Approximate values from a learned model for real and hypothetical materials.

crystal, symmetry, functional, onset of direct absorption at 10 per μm [eV]
BeAl2TeS3, P1, ML-r²SCAN+rVV10 shifted to the HSE06 gap, 4.36
LaSc(BO3)2, P21/m, ML-r²SCAN shifted to the HSE06 gap+SOC, 6.66
CoCr2Ti3(PTe4)6, P1, ML-r²SCAN+U shifted to the HSE06 gap, 1.22
KAlSi3CS6, "R3m, #160", ML-r²SCAN+rVV10 shifted to the HSE06 gap, 4.18
AlC2P, P63mc, ML-r²SCAN shifted to the HSE06 gap, 4.53
Cu2SnSiTe2Se2, "Fmm2, #42", ML-r²SCAN shifted to the HSE06 gap, 1.65
K3WO4(O2), "Pnna, #52", ML-r²SCAN shifted to the HSE06 gap, 4.54
C28H20Br6N4, "P-1, #2", ML-r²SCAN+rVV10 shifted to the HSE06 gap, 2.58
CdAl3Sb5, "C2, #5", ML-r²SCAN+rVV10 shifted to the HSE06 gap, 2.06
Sr2SnS(SbS4)2, Cc, ML-r²SCAN+U shifted to the HSE06 gap, 2.98
Ca2ZrVO6, "P21/c, #14", ML-r²SCAN+U shifted to the HSE06 gap, 3.47
Pb3As2Se2S4, "R-3m, #166", ML-r²SCAN shifted to the HSE06 gap+SOC, 1.33
In2CuPuBr6, "P-3m1, #164", ML-r²SCAN+rVV10 shifted to the HSE06 gap, 4.42
Ag3RuCl2F6, "C2/m, #12", ML-r²SCAN shifted to the HSE06 gap, 1.45
K3NaSn4Bi4Se3S9, "P1, #1", ML-r²SCAN shifted to the HSE06 gap+SOC, 1.74
Y7V7O30, "R-3, #148", ML-r²SCAN+U shifted to the HSE06 gap, 4.51
HgZn4Te5, "R3m, #160", ML-r²SCAN shifted to the HSE06 gap+SOC, 2.62
Na2NiRuF7, "Imma, #74", ML-r²SCAN+U shifted to the HSE06 gap, 5.43
LiScVAt6, "P-31c, #163", ML-r²SCAN+U shifted to the HSE06 gap, 2.94
MgBe2S3, "Cmc21, #36", ML-r²SCAN shifted to the HSE06 gap, 5.93
BaMgAsF, "P4/nmm, #129", ML-r²SCAN shifted to the HSE06 gap, 3.44
Ba4Cu2SiAs2Se2S10, P-1, ML-r²SCAN+rVV10 shifted to the HSE06 gap, 3.01
MnCaZnTe3, Pnma, ML-r²SCAN+rVV10 shifted to the HSE06 gap, 2.91
Na4BrCl3, "Pmmm, #47", ML-r²SCAN+rVV10 shifted to the HSE06 gap, 7.05
lithium aluminum nitride, "Ia-3, #206", ML-r²SCAN shifted to the HSE06 gap, 5.21
Nd9H10NO9Sm, "P-1, #2", ML-r²SCAN+rVV10 shifted to the HSE06 gap, 4.19
Cd2SiO3, "Cmc21, #36", ML-r²SCAN shifted to the HSE06 gap, 2.80
CsCdFeF6, "P2, #3", ML-r²SCAN+U shifted to the HSE06 gap, 6.00
MgGeMn3O8, "C2/m, #12", ML-r²SCAN+U shifted to the HSE06 gap, 3.73
CsTl2CrCl5, "Immm, #71", ML-r²SCAN+U+rVV10 shifted to the HSE06 gap, 4.81
Cd3SbI2Br, "Pm, #6", ML-r²SCAN+rVV10 shifted to the HSE06 gap, 2.88
Cs6Rb2HfSnO8, "P1, #1", ML-r²SCAN shifted to the HSE06 gap, 5.06